# Predictions of a model fitted to DFT for possibly hypothetical materials

With ML-r²SCAN+rVV10, we obtain for orthorhombic TcP3(100) grown on orthorhombic YCuS2(001) (remark: this method failed a lab check) a work of separation W_sep of 0.76 J m⁻².
With ML-r2SCAN, we obtain for a pair of Si_Cu and Cu_Si antisite defects in CuGe12Si16As3 (space group P1, No. 1) (charge: 0) an energy cost of swapping two nearby atoms of 0.94 eV.
With ML-r²SCAN+U, with HSE06's ε∞, we obtain for Ag6Fe3(PO4)4 (space group I-43d) a static relative permittivity of 11.5.
With ML-r²SCAN with HSE06 band edges, we obtain for a Fe/diamond(111) Schottky junction (remark: this method failed a lab check) a barrier height ΦBn of 4.12 eV.
With ML-r²SCAN with HSE06 band edges, we obtain for Dy on Ca's site in Ca3Ga2As4 (space group C2/c) (in the growth that favours it most) (remark: further charges may be stable) an energy of defect formation with the Fermi level at the gap centre of 0.96 eV.
With ML-r2SCAN, we obtain for the dilute limit of Te doping in chromium (space group Im-3m, No. 229) a heat of solution with respect to the pure elemental solute of 2.24 eV.
Calculations on La3Sb2PS9 (space group Pm) with ML-r2SCAN yield a hole effective mass of 1.75 m0.
Calculations on orthorhombic Ti3B4(001) grown on cubic NiMnSb(100) with ML-r²SCAN+rVV10 (remark: this method failed a lab check) yield a work of separation W_sep of 3.50 J m⁻².
With ML-r2SCAN, we obtain for MgCaBaF2 (space group I-4m2, No. 119) a plasma energy of 2.30 eV.
With ML-r²SCAN+rVV10 with HSE06 band edges, we obtain for Li_Hg in HgBeS2 (space group I-42d, No. 122) (remark: further charges may be stable) a (0/−1) charge transition level above the VBM of 0.18 eV.
Calculations on the (10-11) surface of BeCN2 (space group P6_3cm, No. 185) with ML-r2SCAN yield a specific surface energy of 0.85 J m⁻².
Calculations on ZrTiC (space group F-43m, No. 216) with ML-r2SCAN yield an electrical resistivity at 300 K of 25.8 μΩ·cm.
With ML-r²SCAN+rVV10 with HSE06 band edges, we obtain for Pnnm OsSb2(110) on P63mc ZnO(0001)A a valence-band offset (OsSb2 minus ZnO) of 1.65 eV.
Calculations on the (111) surface of Rh7Al (space group Fm-3m, No. 225) with an ML model of the study of adsorption in HSE06 (starting from r²SCAN's structures) yield a DFT-HSE06 adsorption energy of atomic hydrogen of -0.74 eV.
With ML-r²SCAN+rVV10, we obtain for amorphous Y47As27Zn26 oxide (remark: a learned potential made the glass) a ρ of 5.14 g/cc.
With ML-r²SCAN+U, we obtain for Co2Mn5HfO12 (space group P-1, No. 2) a bulk modulus B of 164 GPa.
Calculations on Pm-3m LaMg(110) on P21/m Zn3Mo2O9(001), fit 2 with ML-r²SCAN+rVV10 (remark: this method failed a lab check) yield a work of separation W_sep of 2.76 J m⁻².
Calculations on a MgAu/AlGaN2(000-1) Schottky junction with ML-r²SCAN with HSE06 band edges (remark: this method failed a lab check) yield a barrier height ΦBn of 2.10 eV.
Calculations on Mo in the Ir matrix (T = 750 K) with ML-r2SCAN yield a grain-boundary segregation free energy ΔG_seg of -0.15 eV.
With ML-r2SCAN, we obtain for Cd2Y4NdLa2 (space group I4/mmm, No. 139) an electrical resistivity at 300 K of 112 μΩ·cm.
With ML-r2SCAN, we obtain for Be3Na4Rb8S3O6 (space group P3m1, No. 156) a predicted band gap Eg of 2.43 eV.
Calculations on a pair of Au_La and La_Au antisite defects in Al6AuLa (space group P4/mmm, No. 123) (charge: 0) with ML-r2SCAN yield an energy cost of swapping two nearby atoms of 3.56 eV.
Calculations on B2Te3 (space group R-3m, No. 166) with ML-optB86b-vdW yield a predicted band gap Eg of 0.00 eV.
With ML-r²SCAN, quasi-harmonic to first order, we obtain for Nd3Se4 (space group I4/mmm, No. 139) a r²SCAN orientation-averaged coefficient of linear thermal expansion at 300 K of 9.8 ×10⁻⁶ K⁻¹.